Values estimated by a neural network for real and hypothetical materials (not calculations):

Sc2PdGa (space group R3m, no. 160) by ML-r2SCAN → luminous transmittance of a 10 nm thick film 34.2 %